Surrogate-model predictions

At the ML-predicted HSE06 level, B_i in the +1 charge state in HfO2 (Pca21) (polar orthorhombic) shows an activation energy for migration of 1.12 eV.

According to surrogate HSE06, a complex of As in place of one Zn atom and Si substituting for Ga in crystalline InGaZnO4, with Ga and Zn ordered in rows (remark: shallow levels aren't counted) has a thermodynamic +3/+2 level above the valence band of 1.45 eV.

According to surrogate HSE06, Y on Al's site next to interstitial K in α-Al2O3 (R-3c) (remark: shallow levels aren't counted) has a +1/-1 transition level relative to the CBM (downward) of 0.68 eV.

At the ML-estimated DFT-HSE06 level, a vanadium interstitial paired with a copper interstitial in alpha-quartz germanium(IV) oxide (P3121, trigonal) (remark: shallow levels aren't counted) shows a transition level above valence band (+4/+3) of 0.57 eV.

At the estimated HSE06 level, interstitial N diffusion in SiC (F-43m) (3C, charge -1) shows a long-range migration barrier of 2.43 eV.

According to ML-predicted r2SCAN, the Cr interstitial [+3] in ZrO2 (P42/nmc) (tetragonal) has a kinetic barrier to long-range diffusion of 2.01 eV.

At the ML-predicted r2SCAN level, Co_i [+1] in BN (P63/mmc) (hexagonal) shows a hopping barrier for long-range diffusion of 0.2 eV.

At the ML-estimated HSE06 level, N on Si's site next to interstitial Fe in silicon shows a complex binding energy with E_F at mid-gap of 1.15 eV.

According to ML-HSE06, a Li_i interstitial beside a Be_i interstitial in wurtzite GaN (remark: shallow levels aren't counted) has a transition level above valence band (+3/+1) of 2.88 eV.

According to estimated HSE06, one O atom in place of a host N atom immediately neighbouring the Mn_Al substitutional defect in wurtzite AlN has a binding energy for E_F pinned at mid-gap of 1.11 eV.

According to ML-predicted HSE06, substitutional titanium on the molybdenum site neighboring a vanadium interstitial defect in 2H-molybdenum(IV) sulfide has a binding energy of the complex (Fermi energy at the conduction band edge, > 0 is attractive) of 1.19 eV.

At the surrogate HSE06 level, a complex of the As-on-O substitution and one C atom in place of a host Zr atom at nearest-neighbour separation in Hf0.5Zr0.5O2 in hafnia's polar orthorhombic form, with Hf and Zr in alternate (001) planes (remark: shallow levels aren't counted) shows an energy of the -3/-5 transition above the valence band top of 5.21 eV.

At the estimated HSE06 level, the first-neighbour pair formed by substitutional S on the O site and Cu at an interstitial site in rutile SnO2 (remark: shallow levels aren't counted) shows a position of the +4/+2 level above the VBM of 0.66 eV.

At the ML-predicted r2SCAN level, the +1 state of Zn on interstitial sites in Si3N4 (P63/m) (β-phase) shows a migration barrier of 0.09 eV.

According to ML-estimated HSE06, a complex of a Cu atom occupying a Si site and a Ge atom occupying a Si site in zircon (ZrSiO4) has a charge-conserving binding energy for Cu_Si(+1) + Ge_Si(0) → Cu_Si–Ge_Si(+1) of 0.15 eV.

According to estimated HSE06, Zn replacing a Si atom beside S in place of one O atom in quartz (SiO2) (P3221) has a binding energy of the pair in charge state +2 of 5.92 eV.

At the ML-r2SCAN level, interstitially diffusing Au in the -1 charge state in YOF (rhombohedral) shows a long-range migration barrier of 1.37 eV.

According to ML-estimated HSE06, C on O's site next to Ca on In's site in bixbyite In2O3 has a binding energy (positive if they attract) (between neutral defects) of 3.17 eV.

According to estimated r2SCAN, As-site C with an adjacent As vacancy carrying total charge 0 in GaAs (F-43m) (zinc-blende) has a diffusion barrier of 2.59 eV.

According to ML-HSE06, B substituting for La next to substitutional C on the La sublattice in hexagonal La2O3 has an energy lowering upon pairing, B_La(-2) + C_La(-5) → B_La–C_La(-7) of -0.14 eV.

According to estimated HSE06, an interstitial N atom with interstitial Cr as its nearest neighbour in wurtzite ZnO has a binding energy (positive if they attract) (Cr_i(+1) + N_i(0) → Cr_i–N_i(+1)) of 1.85 eV.

According to ML-estimated HSE06, In in place of one Ga atom paired with substitutional Se on the O sublattice in β-Ga2O3 (remark: shallow levels aren't counted) has a location of ε(+2/0) above the valence band edge of 1.43 eV.

At the estimated r2SCAN level, C_int^-2 in zinc-blende GaSb shows an activation energy for migration of 0.93 eV.

At the ML-predicted HSE06 level, the 0 state of W on interstitial sites in SnO (tetragonal) shows a hopping barrier for long-range diffusion of 1.39 eV.

At the ML-estimated HSE06 level, interstitial Zr diffusion in ZnSe (F-43m) (zinc-blende, charge +4) shows a migration barrier of 1.89 eV.

According to estimated HSE06, P in place of one Cu atom beside substitutional Na on the Cu sublattice in cuprite Cu2O (remark: shallow levels aren't counted) has a +2/+1 thermodynamic level (from VBM) of 0.58 eV.

According to ML-estimated HSE06, a nearest-neighbor pair of P at an O site and N in place of one O atom in rhombohedral LaAlO3 (R-3c) (remark: shallow levels aren't counted) has a transition level for +8/+6 relative to the VBM of 0.4 eV.

At the ML-estimated HSE06 level, the Mg-on-Ga substitution directly beside an interstitial Cl atom in In0.5Ga0.5As, with In and Ga in alternate (001) planes (the real alloy is mostly random) shows a binding energy for E_F pinned at the valence band's top of 0.75 eV.